Output of a DFT surrogate (not calculations)

crystal & symmetry & method & m$_e$* [mₑ] \\
\hline
KTa$_3$O$_8$ & Cmcm & ML-r2SCAN & 1.20 \\
Ra$_4$HfInCo$_5$O$_{16}$ & I$\bar{4}$2d & ML-r2SCAN+U & 12.1 \\